Surrogate-model predictions for known or invented materials.

| Crystal | Symmetry | System | Functional | Remark | (0/-) charge transition level above the VBM [eV] |
|---|---|---|---|---|---|
| BaMg2P2 | P-3m1 | K-for-Ba substitution | ML-hybrid DFT (HSE06) | further charges may be stable | 0.0 |